{"formula": "ScB2 on N-terminated diamond(001)", "xc": "ML-r2SCAN with HSE06 band edges", "remark": "this method failed a lab check", "Schottky barrier height for electrons [eV]": 3.5}
{"formula": "ZrRh3/O-terminated diamond(100) Schottky contact", "xc": "ML-r2SCAN with HSE06 band edges", "remark": "this method failed a lab check", "Schottky barrier height for electrons [eV]": 3.5}